Surrogate-model predictions

{"formula": "P63/mmc MnBi(10-10) on P21/m TaSe3(10-1)", "xc": "ML-predicted r2SCAN+rVV10", "work of separation [J/m²]": 0.48}
{"formula": "LaLuO₃(100) (Pnma)/Bi₂Al₄O₉(100) (Pbam) interface", "xc": "ML-predicted r2SCAN+rVV10", "work of separation [J/m²]": 0.52}
{"formula": "Ga₂O₃(10-11) (R-3c)/PbSe(100) (Fm-3m) interface", "xc": "ML-predicted r2SCAN+rVV10", "work of separation [J/m²]": 0.8}
{"formula": "TaSi₂(0001) (P6₄22)/Ca(100) (Fm-3m) interface", "xc": "ML-predicted r2SCAN+rVV10", "work of separation [J/m²]": 2.04}
{"formula": "Pd(001)–ZnF₂(110) (rutile type) interface", "xc": "ML-predicted r2SCAN+rVV10", "remark": "this method failed a lab check: a work of adhesion's change between two substrates", "work of separation [J/m²]": 0.75}
{"formula": "Ti₂N(110) (P4₂/mnm)/Sn(101) (I4₁/amd) interface", "xc": "ML-predicted r2SCAN+rVV10", "work of separation [J/m²]": 3.56}
{"formula": "Pnma Ru2Si(010) on P63/mmc AlTi4N3(0001)", "xc": "ML-predicted r2SCAN+rVV10", "work of separation [J/m²]": 5.63}
{"formula": "Pm-3m SmRh(110) on R-3c AlF3(10-14)", "xc": "ML-predicted r2SCAN+rVV10", "remark": "this method failed a lab check: work of separation", "work of separation [J/m²]": 1.48}
{"formula": "Fd-3m MgCu2(100) on P63/mmc V2GaC(0001)", "xc": "ML-predicted r2SCAN+rVV10", "work of separation [J/m²]": 3.64}
{"formula": "P4/mmm FePt(101) on I4/mcm Ir3Si(110)", "xc": "ML-predicted r2SCAN+rVV10", "work of separation [J/m²]": 4.29}
{"formula": "TaN(10-11) (P-6m2)/BiTi₈O₇(010) (Cmmm) interface", "xc": "ML-predicted r2SCAN+rVV10", "work of separation [J/m²]": 3.31}
{"formula": "Fe(110)–SiC(11−20) (4H structure) interface", "xc": "ML-predicted r2SCAN+rVV10", "remark": "this method failed its lab check", "work of separation [J/m²]": 3.71}